Machine-learning estimates, not calculations

4H-SiC (No. 186), Ag substituting for C complexed with Pt substituting for Si by ML-HSE06 (remark: shallow levels aren't counted) => (+2/+1) defect level above the top of the valence band 0.21 eV
monoclinic HfO2, Re substituting for Hf complexed with a Cu interstitial by estimated HSE06 (remark: shallow levels aren't counted) => (+3/+2) defect level above the top of the valence band 2.31 eV
monoclinic ZrO2 (No. 14), B substituting for Zr complexed with Zr on the O site by ML-HSE06 (remark: shallow levels aren't counted) => (+6/+5) defect level above the top of the valence band 0.06 eV
theta-Al2O3, In substituting for Al complexed with Ti substituting for Al by ML-HSE06 (remark: shallow levels aren't counted) => (+1/0) defect level above the top of the valence band 3.67 eV